Approximate values from a learned model for real and hypothetical materials.

[ML-HSE06] ordered Mg0.75Hg0.25S (space group P-43m, no. 215), (331) facet, from the bulk band edges: ionization potential (IP) = 6.9 eV
[ML-r2SCAN+rVV10] Na4CdO3 (space group Imm2): rigidity modulus = 25 GPa
[ML-r2SCAN+rVV10 with HSE06 band edges] Fm-3m CaS(100) on P4/nmm BiOBr(001): band offset VBM(CaS) − VBM(BiOBr) = 2.4 eV
[ML-r2SCAN] 80.9SiO2·9.3B2O3·5.5MgO·4.4SnO2 glass (remark: a learned potential made the glass): static relative permittivity = 4.2
[ML-r2SCAN with hybrid band edges] amorphous Sc2O3 on InGaAs2 (remark: a learned potential made the glass; this method failed a lab check): electron barrier height = 2.7 eV
[ML-r2SCAN] Ti2Co2C (space group R-3m, no. 166): ρ(300 K) = 33 μΩ·cm
[ML-r2SCAN] NbAg (space group Pmmn, no. 59): rigidity modulus = 41 GPa
[ML-r2SCAN+rVV10] C3H8MgN2O6 (space group P-1, no. 2), (-121) facet: ionization potential (IP) = 6.4 eV